Neural-network predictions for real and hypothetical materials (not first-principles results):

Compound	Space group	System	Functional	Remark	Result
BaSrGeO4	P212121	at 300 K	ML-r2SCAN	-	lattice thermal conductivity κ_pure of isotopically pure material 1.48 W m⁻¹ K⁻¹
Hf2Ti3SiO12	P-1	-	ML-r2SCAN	-	lattice contribution to the thermal conductivity at 300 K (directional average, single isotope per element, r2SCAN + BTE) 2.91 W m⁻¹ K⁻¹
non-crystalline germanium-tellurium-selenium (12 at.% Ge, 46 at.% Te and 42 at.% Se)	-	-	ML-r2SCAN+rVV10	a learned potential made the glass	formation energy per atom 0.00 eV/atom
tetragonal Y₃ScBe₂B₆C	No. 115	-	ML-r2SCAN, quasi-harmonic to first order	-	mean linear thermal expansion coefficient at 300 K from r2SCAN 7.0 ppm/K
Cmc21 Si2N2O(010) on I41md TaP(001)	-	-	ML-r2SCAN+rVV10	this method failed a lab check	interface separation energy 3.66 J/m^2
monolayer GeS on Sb(01-12)	-	-	ML-r2SCAN+rVV10	-	work per unit area to rigidly separate the interface 0.40 J/m^2
cubic Zr₈Ni₆OsRh	No. 216	-	ML-r2SCAN	-	predicted band gap 0.00 eV
Fe(110)/LaPO₄(001) interface	-	-	ML-r2SCAN+rVV10 with HSE06 band edges	-	electron injection barrier 2.96 eV
LiCu2O4	Imma	(112) surface	ML-r2SCAN	-	ionization energy 6.26 eV
La in Ir at 600 K	-	-	ML-r2SCAN	-	grain-boundary segregation free energy ΔG_seg -2.20 eV
monoclinic Au₈Al₂Sn	No. 12	-	ML-r2SCAN	-	ΔH_f -0.15 eV/atom
CoSi₂(111)/SiC₂N₄(110) interface, fit 3	-	-	ML-r2SCAN+rVV10 with HSE06 band edges	this method failed a lab check	electron injection barrier 3.03 eV
CoBe2Si2S7	Pmn21	Li on Be's site, in the growth that favours it most	ML-r2SCAN with HSE06 band edges	further charges may be stable	defect formation energy at mid-gap 0.28 eV
rhombohedral ScSbSe₃	No. 160	-	ML-r2SCAN+rVV10	without LO-TO splitting	highest Γ-point phonon frequency 268 cm-1
monoclinic Cu₂CaGeTeSe₃	No. 4	-	ML-r2SCAN	-	lattice contribution to the thermal conductivity at 300 K (directional average, single isotope per element, r2SCAN + BTE) 1.07 W m⁻¹ K⁻¹
(112̄1) hexagonal Zr₂Fe₃Si surface	No. 194	-	ML-r2SCAN	-	surface energy σ 2.44 J/m^2
orthorhombic La₂BiInO₇	No. 74	-	ML-r2SCAN	-	lattice contribution to the thermal conductivity at 300 K (directional average, single isotope per element, r2SCAN + BTE) 4.3 W m⁻¹ K⁻¹
orthorhombic Zr₆MoRu₅	No. 65	-	ML-r2SCAN	-	ΔH_f -0.62 eV/atom
trigonal Cd₅Se₄S	No. 156	-	ML-r2SCAN and r2SCAN+rVV10	-	optical permittivity ε_opt 6.16
(001) orthorhombic LiTiTaO₅ surface	No. 62	-	ML-r2SCAN	-	ionization energy 6.90 eV
In₀.₈₁₂₅Al₀.₁₈₇₅As₀.₈₇₅P₀.₁₂₅–Cd₀.₃₇₅Mg₀.₆₂₅S₀.₁₂₅Se₀.₆₈₇₅Te₀.₁₈₇₅ heterointerface, coherently strained to (001)-oriented GaAs	-	-	ML-HSE06 with spin–orbit coupling	this method failed a lab check	valence band offset ΔE_v (positive if lower in Cd₀.₃₇₅Mg₀.₆₂₅S₀.₁₂₅Se₀.₆₈₇₅Te₀.₁₈₇₅) 0.90 eV
(100) tetragonal YCo₂RhB surface	No. 123	-	ML-r2SCAN	-	energy of adsorption of OH (r²SCAN meta-GGA) -1.89 eV
orthorhombic LaSbO₄	No. 33	-	ML-HSEsol	-	optical permittivity ε_opt 3.85
monoclinic ScBr₂Cl₂	No. 12	-	ML-r2SCAN+rVV10	-	m_h* 2.85 mₑ